ML-r²SCAN predicts that Rb4Sn2Br3Cl9 [P4mm] (temperature: 300) has a Tr(κ$_L$)/3 of the isotopically pure material at 300 K (BTE, r2SCAN functional) of 0.4 W/mK.
ML-r²SCAN+rVV10 predicts that trigonal PdTe$_2$O$_6$F$_2$ [P$\bar{3}$] (calculated at 300 K) has an isotope-pure lattice thermal conductivity (LTC) of 4 W/mK.
ML-r²SCAN+rVV10 gives rhombohedral SrBaTeSe [R3m] (calculated at 300 K) an isotope-pure lattice thermal conductivity (LTC) of 5 W/mK.
ML-r²SCAN+rVV10 gives monoclinic P$_2$TeSe$_6$ [C2/m] (calculated at 300 K) an isotope-pure lattice thermal conductivity (LTC) of 1.7 W/mK.
ML-r²SCAN predicts that orthorhombic LaAl$_{26}$In$_7$Co$_6$P$_{40}$ [P2$_1$2$_1$2] (temperature: 300) has a Tr(κ$_L$)/3 of the isotopically pure material at 300 K (BTE, r2SCAN functional) of 15 W/mK.
ML-r²SCAN gives Na21Li8Sb3O24 [P-1] a Tr(κ$_L$)/3 of the isotopically pure material at 300 K (BTE, r2SCAN functional) of 1.9 W/mK.
ML-r²SCAN+rVV10 gives hexagonal WTe$_2$ [P6$_3$/mmc] (calculated at 300 K) an isotope-pure lattice thermal conductivity (LTC) of 19 W/mK.
ML-r²SCAN+rVV10 gives rhombohedral CsSbO$_3$ [R$\bar{3}$] a Tr(κ$_L$)/3 of the isotopically pure material at 300 K (BTE, r2SCAN functional) of 4 W/mK.
ML-r²SCAN predicts that Be12B18Se2SO36 [P63mc] (at 300 K) has an isotope-pure lattice thermal conductivity (LTC) of 32 W/mK.
ML-r²SCAN+rVV10 gives NaGaTe2 [I-42d, no. 122] a Tr(κ$_L$)/3 of the isotopically pure material at 300 K (BTE, r2SCAN functional) of 0.7 W/mK.
ML-r²SCAN+U+rVV10 predicts that monoclinic AgGdCl$_3$ [C2/c] (calculated at 300 K) has an isotope-pure lattice thermal conductivity (LTC) of 0.7 W/mK.
ML-r²SCAN+rVV10 predicts that orthorhombic BaZrS$_3$ [Cmcm] (calculated at 300 K) has an isotope-pure lattice thermal conductivity (LTC) of 2.5 W/mK.
ML-r²SCAN predicts that rhombohedral Pt$_3$SnO$_8$ [R$\bar{3}$m] (temperature: 300) has a Tr(κ$_L$)/3 of the isotopically pure material at 300 K (BTE, r2SCAN functional) of 58 W/mK.
ML-r²SCAN+rVV10 predicts that orthorhombic Dy$_2$ZrBPSe$_5$S$_4$ [Pnma] has a Tr(κ$_L$)/3 of the isotopically pure material at 300 K (BTE, r2SCAN functional) of 1.0 W/mK.
ML-r²SCAN+rVV10 gives hexagonal NaYbS$_2$ [P6$_3$/mmc] (calculated at 300 K) an isotope-pure lattice thermal conductivity (LTC) of 5 W/mK.
ML-r²SCAN gives tetragonal MgTiPd$_2$Bi$_2$ [I$\bar{4}$2d] (temperature: 300) a Tr(κ$_L$)/3 of the isotopically pure material at 300 K (BTE, r2SCAN functional) of 5 W/mK.
ML-r²SCAN+U predicts that rhombohedral CuNiF$_6$ [R$\bar{3}$] (calculated at 300 K) has an isotope-pure lattice thermal conductivity (LTC) of 11 W/mK.
ML-r²SCAN+rVV10 gives monoclinic Tl$_3$Cu$_3$P$_2$S$_8$ [P2$_1$] a Tr(κ$_L$)/3 of the isotopically pure material at 300 K (BTE, r2SCAN functional) of 0.4 W/mK.
ML-r²SCAN+rVV10 gives monoclinic ScBr$_2$Cl [C2/m] a Tr(κ$_L$)/3 of the isotopically pure material at 300 K (BTE, r2SCAN functional) of 2.0 W/mK.
ML-r²SCAN+rVV10 gives tetragonal Mg$_5$TeSe$_4$ [I$\bar{4}$m2] a Tr(κ$_L$)/3 of the isotopically pure material at 300 K (BTE, r2SCAN functional) of 12 W/mK.
ML-r²SCAN+rVV10 gives orthorhombic Rb$_2$Na$_5$VP$_2$Se$_{10}$ [Fddd] (temperature: 300) a Tr(κ$_L$)/3 of the isotopically pure material at 300 K (BTE, r2SCAN functional) of 0.4 W/mK.
ML-r²SCAN gives tetragonal ZnBaSe$_2$ [I$\bar{4}$2d] (calculated at 300 K) an isotope-pure lattice thermal conductivity (LTC) of 0.8 W/mK.
ML-r²SCAN+rVV10 gives cubic ZnSe$_2$ [Pa$\bar{3}$] a Tr(κ$_L$)/3 of the isotopically pure material at 300 K (BTE, r2SCAN functional) of 1.6 W/mK.
ML-r²SCAN+U predicts that cubic Co$_4$B$_6$O$_{13}$ [I$\bar{4}$3m] (calculated at 300 K) has an isotope-pure lattice thermal conductivity (LTC) of 33 W/mK.
ML-r²SCAN+rVV10 predicts that monoclinic SrYAlS$_4$ [P2$_1$/m] (temperature: 300) has a Tr(κ$_L$)/3 of the isotopically pure material at 300 K (BTE, r2SCAN functional) of 1.6 W/mK.
ML-r²SCAN gives Sr3HgTe2S2 [I41/amd] a Tr(κ$_L$)/3 of the isotopically pure material at 300 K (BTE, r2SCAN functional) of 1.1 W/mK.
ML-r²SCAN+rVV10 predicts that PbGeS2 [P21/m] (temperature: 300) has a Tr(κ$_L$)/3 of the isotopically pure material at 300 K (BTE, r2SCAN functional) of 1.9 W/mK.
ML-r²SCAN+U predicts that MgZr4O8 [C2/m] (at 300 K) has an isotope-pure lattice thermal conductivity (LTC) of 7 W/mK.
ML-r²SCAN+rVV10 gives monoclinic BeP$_2$ [C2/c] a Tr(κ$_L$)/3 of the isotopically pure material at 300 K (BTE, r2SCAN functional) of 94 W/mK.
ML-r²SCAN+rVV10 predicts that Li2Y2MgGeTe3Se3 [C2] (at 300 K) has an isotope-pure lattice thermal conductivity (LTC) of 1.2 W/mK.
ML-r²SCAN+U predicts that monoclinic Na$_4$Zr$_{10}$Ni$_5$Ag$_8$O$_{30}$ [P2/c] (calculated at 300 K) has an isotope-pure lattice thermal conductivity (LTC) of 2.8 W/mK.
ML-r²SCAN+D4 gives monoclinic Sr$_2$ZnI$_6$ [Pc] (temperature: 300) a Tr(κ$_L$)/3 of the isotopically pure material at 300 K (BTE, r2SCAN functional) of 0.24 W/mK.